# Properties predicted by machine learning

ML-r2SCAN run on TaCo2Ir3 [Cmmm] finished: estimated band gap with spin-orbit coupling = 0.00 eV
ML-r2SCAN run on Co-Ag-Au-Ga compound CoAgAuGa [P-4m2] finished: estimated band gap with spin-orbit coupling = 0.00 eV
ML-GW (G0W0@r²SCAN) run on scandium borate [Pm-3m] finished: estimated band gap with spin-orbit coupling = 6.24 eV
ML-HSE06 run on ErAlTe3 [Cc] (remark: 4f levels left out) finished: estimated band gap with spin-orbit coupling = 1.49 eV
ML-HSE06 run on iron aluminum oxide FeAl4O7 [Cmcm] finished: estimated band gap with spin-orbit coupling = 3.47 eV
ML-r2SCAN run on AgCs2AuO2 [Pnnm] finished: estimated band gap with spin-orbit coupling = 1.75 eV
ML-HSE06 run on barium platinum oxide Ba2Pt3O8 [R-3m] finished: estimated band gap with spin-orbit coupling = 2.16 eV
ML-HSE06 run on Ta2P3Se8 [Pbam] finished: estimated band gap with spin-orbit coupling = 0.55 eV